Estimates from a network trained on simulations for possibly hypothetical materials.

Formula, Symmetry, System, Theory, Result
Mg2Si3, P4/mbm, -, ML-r²SCAN, Drude plasma frequency 6.1 eV
VThB₂, #62, "B diffusing interstitially, path: the easiest", ML-r²SCAN on a learned potential's paths, migration barrier 0.8 eV